Estimates, from a fitted model

For each compound: ML-estimated band-gap energy [eV]; ML-estimated Young's modulus E [GPa]; ML-estimated bulk modulus K [GPa]; ML-estimated atomic volume Ω [Å³]; ML-estimated melting point [K]
RbZn2In3Se7 (rubidium zinc indium selenide) = 2.01 40 27.7 28.1 1191
CdEuSiS4 = 2.64 57 46.4 23.4 1343
SmH3 (samarium trihydride) = 2.48 110 78 10.32 1346
K3Nb3Pb2O13 (potassium niobium lead oxide) = 2.88 100 83 15.18 1406
Ta2Li2Ba4GeS12 = 2.16 55 41.6 24.1 1412
Zn0.06Fe0.94CO3 = 3.41 110 119 9.85 1206
Zr0.97Se1.94S0.06 = 1.13 57 36.2 25.0 1592
Li0.2ZnP1.3As0.7 [I4122] = 1.51 90 61 19.54 1036
CeP2IO9 = 3.50 79 53 14.26 1140
SmTl1.5Cu1.5S3 (samarium thallium copper sulfide) = 1.57 61 46.3 22.1 1149
TaBi25S39 = 1.22 47 36.4 25.0 1065
La3Fe0.6V0.4PbO8 = 2.05 120 115 14.74 1777
Cd0.94Hg0.06Se (cadmium mercury selenide) [F-43m] = 1.45 43 52 28.0 1414
Bi3S4 = 1.10 48 37.9 25.4 1033
SnS0.6O0.4 = 1.22 52 32.4 22.2 1061
Ta6YBa7AsO22 = 3.04 170 126 14.78 2009